Estimates, from a fitted model

For each compound: ML-estimated band gap [eV]; ML-estimated formation enthalpy [eV atom⁻¹]; ML-estimated Debye temperature [K]
sodium indium tin sulfide (Na2In2SnS6): 2.6, -0.90, 200
NiO6Ti2Zn: 2.8, -2.58, 560
ZnC2(ON)2: 5.0, -0.63, 330
lutetium terbium vanadium oxide (Lu0.33Tb0.67VO4): 3.6, -3.16, 410
ZnAg4Si2S7: 2.8, -0.58, 240
Tl3.98As0.02PbTe3: 0.21, -0.30, 120
VLaSe2O8: 2.8, -2.02, 340
holmium nickel oxide (Ho1.97Ni0.03O3): 5.1, -3.89, 400
Al2NiS0.16O3.84: 3.4, -2.80, 710
lithium gallium fluoride (LiGa2F7): 8.6, -3.01, 440
Mn4As2Br3: 2.2, -0.74, 190
indium gallium copper sulfide (In0.03Ga0.97CuS2): 2.4, -0.74, 350
GdCdPO: 1.9, -1.95, 310
chromium cadmium oxide (CrCdO3): 1.2, -1.81, 450
Cu0.008Zn0.002Bi2Se2S: 0.46, -0.31, 180
PF0.75Cl2.25 (P63): 5.1, -1.19, 140
CdSc2Ce2Yb2S10: 1.6, -2.11, 290
potassium copper bromide (KCuBr3): 1.8, -1.12, 140
Zn0.51Ga0.49Sb0.8Te0.2: 0.9, -0.27, 260
gallium indium phosphide (Ga0.4In0.6P): 1.8, -0.42, 340
beryllium zinc telluride (Be0.09Zn0.91Te): 2.5, -0.59, 230
Sr2GeS4: 3.1, -1.64, 260
LiGa0.73In0.27Te2: 1.8, -0.70, 190
V2Y4SrI2O17: 3.3, -2.74, 380
MgGe0.15Si0.85O3 (Pnma): 7.4, -3.07, 890
Zn5Eu4Ge3Sb10: 0.40, -0.51, 200
Tl2GeSe3: 1.4, -0.38, 130
Cu2MnSr2Se2O2: 1.7, -1.73, 250
Sr1.4Cd0.6YRuO6: 1.3, -2.52, 420
Ba0.52Sr3.48YPt3O12: 1.7, -2.18, 350
Hg3LaLi6I3Cl12: 3.2, -1.55, 160
ZnS0.86Mo0.14O4 (P2/c): 3.8, -1.68, 400